Machine-learning estimates, not calculations

estimated hybrid DFT (HSE06) predicts that the Ba-I pair (Ba_Ge–I_O) in α-quartz GeO₂ (remark: shallow levels aren't counted) has a transition level ε(2+/+) measured from the VBM of 0.94 eV.
surrogate hybrid DFT (HSE06) predicts that Pᵢ diffusion in monoclinic HfO₂ (3+ charge state) has a migration barrier of 2.83 eV.
ML-hybrid DFT (HSE06) predicts that the C-Be pair (C_Al–Beᵢ) in θ-Al₂O₃ has an E_bind (p-type limit, E_F = E_v, energy released on pairing) of -0.19 eV.
estimated hybrid DFT (HSE06) gives the Ga-Fe pair (Ga_Zn–Feᵢ) in wurtzite ZnO in P6₃mc, no. 186 (remark: shallow levels aren't counted) a transition level ε(2+/+) measured from the VBM of 1.95 eV.
ML-estimated hybrid DFT (HSE06) gives the Bi-Li pair (Bi_Ge–Liᵢ) in diamond-cubic Ge an E_bind (n-type limit, E_F = E_c, energy released on pairing) of 0.06 eV.
estimated hybrid DFT (HSE06) predicts that the Ag-Si pair (Ag_C–Si_C) in 4H-SiC (remark: shallow levels aren't counted) has a transition level ε(+/0) measured from the VBM of 1.17 eV.
ML-estimated hybrid DFT (HSE06) gives Mnᵢ diffusion in bixbyite In₂O₃ (1+ charge state) a migration barrier of 0.81 eV.
surrogate hybrid DFT (HSE06) gives the Hf-In pair (Hf_Zn–In_Zn) in sphalerite ZnTe an E_bind ((Hf_Zn–In_Zn)[+] formed from Hf_Zn[0] + In_Zn[+], energy released on pairing) of 0.16 eV.
ML-predicted hybrid DFT (HSE06) predicts that the Be-P pair (Be_Si–P_O) in alpha-quartz SiO₂ (remark: shallow levels aren't counted) has a transition level ε(3+/2+) measured from the VBM of 1.42 eV.
ML-hybrid DFT (HSE06) predicts that the Ga-Mg pair (Ga_P–Mg_In) in zinc-blende InP has an E_bind ((Ga_P–Mg_In)[+] formed from Ga_P[2+] + Mg_In[-], energy released on pairing) of 1.07 eV.
surrogate hybrid DFT (HSE06) predicts that the P-Na pair (P_Si–Naᵢ) in diamond cubic Si in Fd3̄m, no. 227 has an E_bind ((P_Si–Naᵢ)[0] formed from P_Si[+] + Naᵢ[+] + 2 e⁻, energy released on pairing) of 0.07 eV.
ML-hybrid DFT (HSE06) gives the Li-Re pair (Li_La–Re_La) in hexagonal La₂O₃ (remark: shallow levels aren't counted) a transition level ε(-/2-) measured from the VBM of 4.04 eV.
ML-predicted hybrid DFT (HSE06) gives Si on N's site next to interstitial Be in wurtzite AlN in P63mc an E_bind ((Si_N–Beᵢ)[3+] formed from Si_N[+] + Beᵢ[2+], energy released on pairing) of -0.39 eV.
ML-estimated hybrid DFT (HSE06) predicts that the Sb-Zn pair (Sb_La–Zn_La) in rhombohedral perovskite LaAlO₃ (remark: shallow levels aren't counted) has a transition level ε(4-/5-) measured from the VBM of 5.3 eV.
ML-predicted hybrid DFT (HSE06) predicts that As on Ga's site next to interstitial F in wurtzite GaN in P63mc (remark: shallow levels aren't counted) has a transition level ε(+/-) measured from the VBM of 2.81 eV.
surrogate hybrid DFT (HSE06) predicts that interstitial vanadium diffusion in ordered zinc-blende Si₀.₅Ge₀.₅ (neutral charge state) has a migration barrier of 1.46 eV.